Properties predicted by machine learning for possibly hypothetical materials (not first-principles results):

CdNiS2 [Pmc21] | ML-r2SCAN meta-GGA | largest phonon band gap 33 cm-1
rhombohedral CoSbS2 [R-3m] | ML-r2SCAN meta-GGA | largest phonon band gap 18 cm-1